Machine-learning estimates, not calculations

{"formula": "Sr (001)/C (001) (diamond structure)", "xc": "surrogate r2SCAN+rVV10", "remark": "this method failed its lab check", "work of separation [J m⁻²]": 1.79}
{"formula": "Cmcm Zr3AlN(010) on Pa-3 CuS2(110)", "xc": "surrogate r2SCAN+rVV10", "work of separation [J m⁻²]": 5.35}
{"formula": "Pm-3m Fe4N(111) on P63mc BeO(0001)B", "xc": "surrogate r2SCAN+rVV10", "remark": "this method failed a lab check: work of separation", "work of separation [J m⁻²]": 2.86}
{"formula": "Ti6Ge5 (010)/ScAl3 (100) stack", "xc": "surrogate r2SCAN+rVV10", "work of separation [J m⁻²]": 2.51}